Approximate values from a learned model for real and hypothetical materials

compound  symmetry  method  predicted energy gap [eV]
K3Al3Te2S4  No. 15  ML-HSE06  3.47